Machine-learning estimates, not calculations

Calculations on a defect pair of C in an interstitial position and a Sr-on-La substitution in hexagonal lanthanum(III) oxide in P-3m1, #164 with estimated DFT-HSE06 (remark: shallow levels aren't counted) yield a transition level below conduction band (-1/-3) of 1.51 eV.
Calculations on a defect pair of N in an interstitial position and substitutional Ge in diamond (carbon) with ML-predicted DFT-HSE06 (remark: shallow levels aren't counted) yield a transition level below conduction band (+1/0) of 3.55 eV.
With ML-predicted DFT-HSE06, we obtain for a defect pair of a Li-on-Zr substitution and a Ga-on-Zr substitution in monoclinic zirconium oxide in P2₁/c, #14 (remark: shallow levels aren't counted) a transition level below conduction band (+1/0) of 4.58 eV.
Calculations on a defect pair of an O interstitial and Mn in an interstitial position in monoclinic hafnium dioxide with ML-predicted DFT-HSE06 (remark: shallow levels aren't counted) yield a transition level below conduction band (+2/+1) of 3.4 eV.